Machine-learning estimates, not calculations

Q: What does ML-predicted HSE06 hybrid DFT give for a pair made of interstitial vanadium and interstitial F in zincblende zinc(II) sulfide (F-43m)?
A: The association energy for Fᵢ⁰ + vanadiumᵢ²⁺ ⇌ (Fᵢ–vanadiumᵢ)²⁺ (> 0 is attractive) is 0.69 eV.

Task: estimate the ML-predicted HSE06 result for B on C's site next to Cu on C's site in 4H-SiC.
Answer: binding energy (positive if they attract) (between neutral defects) 1.28 eV

Q: What does estimated HSE06 give for the Si_O-Zr_Hf pair in monoclinic HfO2 (P21/c)?
A: The fixed-charge binding energy for Si_O(-1) + Zr_Hf(0) → Si_O–Zr_Hf(-1) is 0.16 eV.

Q: What does surrogate HSE06 give for the P_Si substitutional defect and one Ni atom in an interstitial position on neighbouring sites in Si-I?
A: The binding energy for E_F pinned at mid-gap is -0.08 eV.

Task: estimate the ML-estimated HSE06 result for a complex of a Mn_Mg substitution and a magnesium vacancy in rock-salt MgO.
Answer: binding energy (positive if they attract) (Mn_Mg(+2) + v_Mg(-1) → Mn_Mg–v_Mg(+1)) 2.02 eV

Q: What does ML-estimated HSE06 give for a complex of a Ca atom occupying an Y site and a Mg_Y substitution in bixbyite Y2O3?
A: The binding energy when E_F lies at mid-gap is -0.16 eV.

Q: What does surrogate HSE06 give for the nearest-neighbour pair of the Li-on-Ga substitution and Cu substituting for Ga in wurtzite GaN?
A: The charge-conserving binding energy for Cu_Ga(-1) + Li_Ga(-2) → Cu_Ga–Li_Ga(-3) is -0.55 eV.

Task: estimate the ML-HSE06 result for Ga in place of one O atom next to a Ge_Si substitution in α-quartz SiO2.
Answer: complex binding energy with E_F at mid-gap 1.03 eV

Q: What does ML-estimated HSE06 give for one Mn atom in an interstitial position immediately neighbouring substitutional Te on the O site in hafnon, HfSiO4?
A: The binding energy (positive if they attract) (Te_O(+2) + Mn_i(+4) → Te_O–Mn_i(+6)) is -1.77 eV.

Task: estimate the estimated HSE06 result for an As atom occupying a Be site paired with S in place of one O atom in wurtzite BeO (P63mc).
Answer: fixed-charge binding energy (q = -3) 1.49 eV

Q: What does estimated HSE06 give for a vacancy left by a missing Ge atom paired with Ba substituting for Ge at nearest-neighbour distance in hexagonal GeO2?
A: The association energy for Ba_Ge(-2) + v_Ge(-1) → Ba_Ge–v_Ge(-3) is 2.29 eV.

Q: What does ML-estimated HSE06 give for Y in place of one Ga atom beside a Cl_O substitution in β-Ga2O3?
A: The binding energy in the neutral charge state is -0.15 eV.

Task: estimate the estimated HSE06 result for the Ge-on-Ti substitution adjacent to the Mg-on-Ti substitution in anatase TiO2.
Answer: charge-conserving binding energy for Ge_Ti(0) + Mg_Ti(0) → Ge_Ti–Mg_Ti(0) 0.28 eV

Task: estimate the surrogate HSE06 result for a complex of an extra Cr atom between lattice sites and a single F interstitial at nearest-neighbour separation in Ge-I.
Answer: neutral complex dissociation energy 1.39 eV

Q: What does ML-HSE06 give for Se on P's site next to Ti on In's site in zinc-blende InP?
A: The binding energy (attraction positive) for Se_P(+1) + Ti_In(+1) → Se_P–Ti_In(+2) is -0.45 eV.

Task: estimate the surrogate HSE06 result for Sr at a Si site beside a Sb atom occupying a Si site in ZrSiO4 (I41/amd).
Answer: energy released by the reaction Sb_Si(+1) + Sr_Si(-1) → Sb_Si–Sr_Si(0) 0.46 eV